Properties predicted by machine learning.

* Se37Ca24Hf22Si17 glass: ML-r2SCAN meta-GGA (remark: a learned potential made the glass) ε(0) 16